Estimated by a model fitted to DFT

According to ML-estimated r2SCAN+rVV10, PrOI(001) on top of SrZn2P2(10-11) has an ideal work of separation of 0.25 J m-2.